# Values estimated by a neural network for possibly hypothetical materials

## X1 oxyorthosilicate-structured La2SiO5(−101) covered by K(110)
ML-r²SCAN+rVV10 with HSE06 band edges results
n-type Schottky barrier height: 1.4 eV

## β-NaFeO2-structured MgSiN2(100) covered by Al(001)
ML-r²SCAN+rVV10 with HSE06 band edges results
n-type Schottky barrier height: 2.7 eV

## X1 oxyorthosilicate-structured La2SiO5(−101) covered by Ir(111)
ML-r²SCAN+rVV10 with HSE06 band edges results
n-type Schottky barrier height: 3.5 eV

## thortveitite-structured Sc2Si2O7(111) covered by Ir(001)
ML-r²SCAN+rVV10 with HSE06 band edges results
n-type Schottky barrier height: 2.7 eV